Neural-network predictions (not first-principles results):

| Formula | Space group | Theory | Result |
|---|---|---|---|
| RhTi₂Se₆ (rhodium titanium selenide) | C2/m, #12 | ML-r2SCAN+rVV10 | plasma frequency 2.2 eV |
| intermetallic IrPdCuIn | P6₃/mmc, #194 | ML-r2SCAN | plasma frequency 5.1 eV |
| Pd₃As₂S₂ | I2₁3, #199 | an ML model of the bands' velocities (r2SCAN, with PBEsol's spin-orbit correction) | plasma energy in r2SCAN 2.9 eV |
| intermetallic Y₁₂CuIr₈Rh₃ | P3m1, #156 | ML-r2SCAN | plasma frequency 3.5 eV |
| Mg₂Fe₄InGe (magnesium iron indium germanide) | P4/mmm, #123 | ML-r2SCAN | plasma frequency 3.0 eV |
| SnSb₃ (tin antimonide) | Pmm2, #25 | ML-r2SCAN+rVV10 | plasma frequency 6.7 eV |
| intermetallic La₂₀Zn₁₆PtRh₃ | I4mm, #107 | ML-r2SCAN | plasma frequency 2.3 eV |
| intermetallic Zn₄TaNi | P4/mmm, #123 | ML-r2SCAN | plasma frequency 5.6 eV |
| intermetallic La₃Pd₃Au₂ | P6̄2m, #189 | ML-r2SCAN | plasma frequency 3.3 eV |
| intermetallic Ta₆Ti₃Fe₆Pt₂₉ | Pmmm, #47 | ML-r2SCAN | plasma frequency 2.4 eV |
| intermetallic NbW₃Mo₄ | Pmmm, #47 | ML-r2SCAN | plasma frequency 7.2 eV |
| intermetallic YTiRh₄Ga₂ | P6̄m2, #187 | ML-r2SCAN | plasma frequency 3.6 eV |
| Hf₂CuSi₂ (hafnium copper silicide) | P4/mbm, #127 | ML-r2SCAN | plasma frequency 3.3 eV |
| Y3NiSn2 | Pnma | ML-r2SCAN, from the Fermi surface | mean plasma frequency 1.6 eV |
| Dy₃Ni₄Si₄ (dysprosium nickel silicide) | Immm, #71 | ML-r2SCAN | plasma frequency 3.4 eV |
| Ti₂MnIr₂AuGa₂ | Pmm2, #25 | ML-r2SCAN | plasma frequency 2.4 eV |